# Predictions of a model fitted to DFT for possibly hypothetical materials (not first-principles results)

[ML-r2SCAN+rVV10] orthorhombic NbNi₂Te₂ (Pnma), neutral Ni monovacancy (V_Ni), nickel-rich environment: defect formation energy = 1.03 eV
[ML-r2SCAN] cubic Rh₄AgBi (F4̄3m): plasma energy ħω_p = 4.48 eV